Estimated by a model fitted to DFT

Calculations on Fm-3m Co(100) on P4/nmm BiOBr(001) with ML-r²SCAN+rVV10 (remark: this method failed a lab check: work of separation) yield a work of separation per unit area of 0.51 J/m^2. Calculations on Pm-3m HoHg(111) on R-3m Bi2GeTe4(0001) with ML-r²SCAN+rVV10 (remark: this method failed a lab check: work of separation) yield a work of separation per unit area of 2.17 J/m^2.